| Compound | Theory | Remark | Barrier height ΦBn [eV] |
|---|---|---|---|
| monolayer PbI2 on HfTe2 | ML-r²SCAN+rVV10 with HSE06 band edges | this method failed a lab check | 0.64 |
| Cu(111) contact to 1L WS2 | ML-r²SCAN+rVV10 with HSE06 band edges | this method failed a lab check | 0.56 |
| monolayer PtS2 on NbN(100) | ML-r²SCAN+rVV10 with HSE06 band edges | this method failed a lab check | 0.89 |
| AuIn2(111) contact to 1L MoSe2 | ML-r²SCAN+rVV10 with HSE06 band edges | this method failed a lab check | 0.61 |
| monolayer GaS on ZrN(100) | ML-r²SCAN+rVV10 with HSE06 band edges | this method failed a lab check | 0.43 |
| Co(10-10) contact to 1L h-BN | ML-r²SCAN+rVV10 with HSE06 band edges | this method failed a lab check | 2.43 |
| Sc(0001) contact to 1L PtTe2 | ML-r²SCAN+rVV10 with HSE06 band edges | this method failed a lab check | 1.00 |
| PdTe2 contact to 1L PtSe2 | ML-r²SCAN+rVV10 with HSE06 band edges | this method failed a lab check | 0.75 |
| monolayer HfS2 on ZrSiSe | ML-r²SCAN+rVV10 with HSE06 band edges | this method failed a lab check | 0.29 |
| Ta2Se contact to 1L MoSe2 | ML-r²SCAN+rVV10 with HSE06 band edges | this method failed a lab check | 0.29 |
| TaS2 contact to 1L PdSe2 | ML-r²SCAN+rVV10 with HSE06 band edges | this method failed a lab check | 1.82 |
| PdBi2 contact to 1L SnS | ML-r²SCAN+rVV10 with HSE06 band edges | this method failed a lab check | 0.79 |
| monolayer PdSe2 on TiN(100) | ML-r²SCAN+rVV10 with HSE06 band edges | this method failed a lab check | 0.66 |
| PdBi2 contact to 1L MoTe2 | ML-r²SCAN+rVV10 with HSE06 band edges | this method failed a lab check | 0.37 |
| monolayer phosphorene on In(001) | ML-r²SCAN+rVV10 with HSE06 band edges | this method failed a lab check | 0.35 |
| Ta(110) contact to 1L GaSe | ML-r²SCAN+rVV10 with HSE06 band edges | this method failed a lab check | 1.61 |